Estimates for ideal, clean interfaces

Mo2B(211) [I4/mcm] grown on RbAu(100) [Pm-3m]
functional: ML-estimated r2SCAN+rVV10
remark: this method failed a lab check: work of separation
interface separation energy: 1.43 J m⁻²

Ir(110) [Fm-3m] grown on Sr3BiN(110) [Pm-3m]
functional: ML-estimated r2SCAN+rVV10
remark: this method failed a lab check: work of separation
interface separation energy: 1.96 J m⁻²

CuSe2(010) [Pnnm] grown on RbBr(100) [Fm-3m]
functional: ML-estimated r2SCAN+rVV10
remark: this method failed a lab check: work of separation
interface separation energy: 0.25 J m⁻²

CoSi(100) [P213] grown on KHgF3(100) [Pm-3m]
functional: ML-estimated r2SCAN+rVV10
remark: this method failed a lab check: work of separation
interface separation energy: 2.49 J m⁻²

ZrSi(010) [Cmcm] grown on ThN(100) [Fm-3m]
functional: ML-estimated r2SCAN+rVV10
interface separation energy: 2.11 J m⁻²

C2/m TaAs2(10-1) on P63/mmc InGaO3(0001)
functional: ML-estimated r2SCAN+rVV10
remark: this method failed a lab check: work of separation
interface separation energy: 1.25 J m⁻²

Zn(0001) [P63/mmc] grown on Sn(110) [I41/amd]
functional: ML-estimated r2SCAN+rVV10
interface separation energy: 0.98 J m⁻²

Fm-3m SrSe(100) on Pnna GeAsSe(001)
functional: ML-estimated r2SCAN+rVV10
interface separation energy: 0.29 J m⁻²

Fm-3m Ir(111) on Pnma Ir3Si4(100)
functional: ML-estimated r2SCAN+rVV10
interface separation energy: 4.09 J m⁻²

Ti5Si3(0001) [P63/mcm] grown on NbIr3(100) [Pm-3m]
functional: ML-estimated r2SCAN+rVV10
interface separation energy: 5.12 J m⁻²

Fm-3m NdTe(100) on I-42m Cu2CdSiTe4(001)
functional: ML-estimated r2SCAN+rVV10
remark: this method failed a lab check: work of separation
interface separation energy: 0.89 J m⁻²

I-42d CuGaSe2(110) on Pnma Sb2S3(100)
functional: ML-estimated r2SCAN+rVV10
interface separation energy: 0.27 J m⁻²